Approximate values from a learned model for possibly hypothetical materials:

AuPb3 in contact with BeTe(001) / ML-DFT-r2SCAN / interface energy: 0.36 J/m2